1. BaCu2Au2 [I4_1/amd]: ML-DFT (r2SCAN) Pugh's ductility index (B/G) 4.09
2. TiW2Al4 [I4/mmm]: ML-DFT (r2SCAN) Pugh's ductility index (B/G) 1.66
3. Dy3Au4Zn2 [C2/m]: ML-DFT (r2SCAN) Pugh's ductility index (B/G) 3.64
4. Al8Ir5Pt2Rh5 [P4/mmm]: ML-DFT (r2SCAN) Pugh's ductility index (B/G) 2.18
5. SbInO4 [Pnna]: ML-DFT (r2SCAN) Pugh's ductility index (B/G) 2.34
6. CaMg3Nb5 [I4mm]: ML-DFT (r2SCAN) Pugh's ductility index (B/G) 2.17
7. Sr2Ir3PdCr4 [P-4m2]: ML-DFT (r2SCAN) Pugh's ductility index (B/G) 2.52
8. AlIn3Sb2As2 [P-1]: ML-r²SCAN+rVV10 Pugh's ductility index (B/G) 1.94
9. ScPdPtAu [I-4m2]: ML-DFT (r2SCAN) Pugh's ductility index (B/G) 2.56
10. Ti3Ir3Ge2Sb [P-62m]: ML-DFT (r2SCAN) Pugh's ductility index (B/G) 2.56
11. EuAgGa [P63/mmc]: ML-DFT (r2SCAN) Pugh's ductility index (B/G) 2.60
12. KSiO3 [Pmma]: ML-r²SCAN+rVV10 Pugh's ductility index (B/G) 2.00
13. Na8AlAs6 [P-1]: ML-DFT (r2SCAN) Pugh's ductility index (B/G) 1.76
14. Li4SnO4 [P-1]: ML-DFT (r2SCAN) Pugh's ductility index (B/G) 1.72
15. SrSc2PdPt6B2 [R-3m]: ML-DFT (r2SCAN) Pugh's ductility index (B/G) 2.51
16. Ta2Hf3Al [Cmmm]: ML-DFT (r2SCAN) Pugh's ductility index (B/G) 2.38
17. (H3O)AsF6 [P-1]: ML-r²SCAN+rVV10 Pugh's ductility index (B/G) 1.66
18. TaVW4Mo2 [P-4m2]: ML-DFT (r2SCAN) Pugh's ductility index (B/G) 2.31
19. Bi2SnO4 [P1]: ML-r²SCAN+rVV10 Pugh's ductility index (B/G) 2.02
20. Sr4PtO6 [R-3c]: ML-DFT (r2SCAN) Pugh's ductility index (B/G) 1.88
21. Sr6ZrAu2N7 [I-4]: ML-DFT (r2SCAN) Pugh's ductility index (B/G) 2.19
22. GaAl [Pbam]: ML-DFT (r2SCAN) Pugh's ductility index (B/G) 4.92
23. CuSiPTe [R3m]: ML-r²SCAN+rVV10 Pugh's ductility index (B/G) 2.29
24. Y6P2Se3S [C2/m]: ML-DFT (r2SCAN) Pugh's ductility index (B/G) 1.59
25. Sc4Pd2MgCa [R-3m]: ML-DFT (r2SCAN) Pugh's ductility index (B/G) 2.88
26. CuPd4O5 [P3m1]: ML-r²SCAN+U Pugh's ductility index (B/G) 4.68
27. MgSnAsP [Cc]: ML-DFT (r2SCAN) Pugh's ductility index (B/G) 2.18
28. LuZn3GaO6 [R3m]: ML-DFT (r2SCAN) Pugh's ductility index (B/G) 2.97
29. Si5Rh6Ge [Immm]: ML-DFT (r2SCAN) Pugh's ductility index (B/G) 2.81
30. As4MgAl [P-1]: ML-DFT (r2SCAN) Pugh's ductility index (B/G) 1.90
31. La8VPd2 [P4/mmm]: ML-DFT (r2SCAN) Pugh's ductility index (B/G) 2.34
32. CaLaPt2In4 [Amm2]: ML-DFT (r2SCAN) Pugh's ductility index (B/G) 2.49